# A fitted model's guesses for possibly hypothetical materials (not simulated directly)

Task: estimate the ML-DFT (r2SCAN) result for VCoNiPt (space group P21).
Answer: mean sound speed 3.23 km/s

Task: estimate the ML-DFT (r2SCAN) result for monoclinic Y$_6$PSe$_3$S$_2$ (space group C2/m, monoclinic).
Answer: reflectance (450 nm) 13.3 %

Q: What does ML-DFT (r2SCAN) give for orthorhombic Zr$_2$TaMgAl$_2$ (space group Immm, orthorhombic)?
A: The Poisson ratio is 0.258.

Q: What does ML-r²SCAN+rVV10 give for monoclinic Cs$_4$InAuAs$_2$ (space group C2/m, monoclinic)?
A: The distance to the next valence band is 0.373 eV.